Approximate values from a learned model for possibly hypothetical materials.

[ML-DFT-r2SCAN] barium iodate (Ba(IO₃)₂) (C2/c), for T = 300 K: isotopically pure κph = 1.27 W/(m·K)
[ML-r²SCAN with HSE06 band edges] zinc rhodium oxide (ZnRh₂O₄) (Fd3̄m), point defect Hᵢ (remark: further charges may be stable): (+/0) defect level above the top of the valence band = 1.98 eV
[ML-r²SCAN with hybrid band edges] interface between a-Hf₂La₂O₇ and 1L WS₂ (remark: a learned potential made the glass; this method failed a lab check): conduction band discontinuity (Hf₂La₂O₇ relative to WS₂) = 3.06 eV
[ML-DFT-r2SCAN] KAuTl (Pnma), neutral point defect V_K, K-rich regime: formation energy E_f = 1.35 eV
[ML-r²SCAN+rVV10] amorphous Al78Hf12Te10 oxide (remark: a learned potential made the glass): formation energy relative to the pure elements = -3.08 eV per atom
[ML-DFT-r2SCAN] LiSrOF (Pnma): compression modulus = 68 GPa
[ML-DFT-r2SCAN] Zn₃AlPS₃ (Amm2): mh* = 0.69 m_0
[ML-r²SCAN+rVV10] (112)-oriented CrB-type ScGa surface: workfunction = 4.04 eV
[ML-DFT-r2SCAN] Rb8Hf3PtO12 (I4/mmm): high-frequency dielectric constant ε∞ = 3.47
[ML-r²SCAN+U+rVV10] Ga2Te3 (I41md) (remark: without LO-TO splitting): highest phonon wavenumber at q = 0 (without LO–TO splitting) = 255 1/cm
[ML-DFT-r2SCAN] CuAl(SO4)2 (C2/m), (001) surface: surface energy per unit area = 0.39 J m-2
[ML-r²SCAN+D3] amorphous Sn₂₄Ga₇As₅Te₂₂S₄₂ (remark: a learned potential made the glass): energy of formation (E_form) = -0.24 eV per atom
[ML-r²SCAN+U] Mn₂Sm₄Si₅O₁₈ (Cccm) (remark: without LO-TO splitting): highest phonon wavenumber at q = 0 (without LO–TO splitting) = 1065 1/cm
[ML-DFT (LDA)] Sc5Al3 (P63/mcm): compression modulus = 73 GPa
[ML-r²SCAN+rVV10 with HSE06 band edges] Fe2MgSiTe2Se2 (C2), Se on Te's site, in the growth that favours it most (remark: further charges may be stable): formation energy for EF in the middle of the band gap = 0.06 eV
[ML-r²SCAN+rVV10] Sr₃Te₂Se (Immm): mh* = 0.63 m_0
[ML-r²SCAN with HSE06 band edges] Be2GeSiAs4 (I-4), B on Ge's site (remark: further charges may be stable): (0/−) defect level above the top of the valence band = 0.02 eV
[ML-r²SCAN+U+rVV10] CaTiCu₂TcCl₁₂ (R3̄m): electron band mass = 5.8 m_0
[ML-DFT-r2SCAN] W in Pt at 650 K: grain boundary segregation free energy = -0.03 eV
[ML-DFT-HSE06] Ac₂GaSiSe₄ (P3̄m1): predicted band gap = 1.49 eV
[ML-DFT-r2SCAN] Hf₂Cu₅Pd₆Au₄ (Pnma): predicted band gap = 0.00 eV
[ML-r²SCAN+rVV10 with HSE06 band edges] scheelite-type CaMoO₄ (001)–Fe (110) interface: ΦBn = 0.69 eV
[ML-DFT-r2SCAN] a-HfO₂/crystalline W₃Zr interface (remark: a learned potential made the glass; this method failed a lab check): gate electrode EWF = 3.72 eV
[ML-r²SCAN with HSE06 band edges] PaTa₂B₃O₁₂ (Fddd), point defect Ta_Pa, under the most favorable growth conditions for the defect (remark: further charges may be stable): formation energy for EF in the middle of the band gap = 0.23 eV